{"formula": "Na3CuMo2O8", "sg": "C2/m, No. 12", "xc": "ML-DFT-r2SCAN", "strongest infrared line's intensity [km/mol]": 1957}
{"formula": "Cs2CuO2", "sg": "Cmcm, No. 63", "xc": "ML-r²SCAN+U+rVV10 and HSE06", "strongest infrared line's intensity [km/mol]": 707}